According to ML-HSE06, cubic Cs2KErCl6 (Fm-3m) has an electronic part of the relative permittivity (ε_el) of 2.5.
According to ML-r2SCAN and r2SCAN+rVV10, orthorhombic Na2AuBi (Cmcm) has an electronic part of the relative permittivity (ε_el) of 18.